Rough figures, taken from calculations and perturbed at random

Within approximate HSE06, Sc on Hf's site next to Si on Hf's site in polar orthorhombic HfO2 (remark: the host may rearrange around Sc_Hf–Si_Hf(+1)) is found to have a +1/0 level relative to the VBM of -0.14 eV.